Estimates for ideal, clean interfaces

At the ML-r2SCAN+rVV10 level, Pnnm PtGe2(110) on Fm-3m KCl(100) (remark: this method failed a lab check: work of separation) shows a work of separation (WoS) of 0.25 J/m2.

At the ML-r2SCAN+rVV10 level, P-62m TaN(10-11) on I4/mcm Ta2Si(211) shows a work of separation (WoS) of 4.1 J/m2.

At the ML-r2SCAN+rVV10 level, a hexagonal MoS₂(0001)/hexagonal BN(0001) stack shows a work of separation (WoS) of 0.34 J/m2.

At the ML-r2SCAN+rVV10 level, the Ba(110)–ZnWO₄(010) interface (remark: this method failed a lab check: a work of adhesion's change between two substrates) shows an interfacial cleavage energy of 1.45 J/m2.

According to ML-r2SCAN+rVV10, a trigonal BaMg₂Bi₂(0001)/orthorhombic PbO(100) stack has a work of separation (WoS) of 0.36 J/m2.

At the ML-r2SCAN+rVV10 level, a hexagonal Hf(0001)/hexagonal Cd(10-10) stack shows a work of separation (WoS) of 2.77 J/m2.

At the ML-r2SCAN+rVV10 level, a hexagonal Ti₂AlC(0001)/hexagonal SrPd₅(10-10) stack shows a work of separation (WoS) of 4.95 J/m2.

At the ML-r2SCAN+rVV10 level, a hexagonal Nb₂AlC(0001)/pyrite-type PdAs₂(111) stack shows a work of separation (WoS) of 3.95 J/m2.

At the ML-r2SCAN+rVV10 level, a monoclinic La₂Si₂O₇(011)/orthorhombic GdScO₃(100) stack shows a work of separation (WoS) of 1.25 J/m2.

According to ML-r2SCAN+rVV10, a NaCl-type ThSe(100)/tetragonal Ti₄O₅(100) stack has a work of separation (WoS) of 1.64 J/m2.

According to ML-r2SCAN+rVV10, an α-BaCu₂Se₂(001)/rhombohedral Y₆WO₁₂(10-11) stack has a work of separation (WoS) of 1.63 J/m2.

At the ML-r2SCAN+rVV10 level, an orthorhombic Ag₃Sn(100)/tetragonal BaCu₂O₂(100) stack (remark: this method failed a lab check: work of separation) shows a work of separation (WoS) of 0.99 J/m2.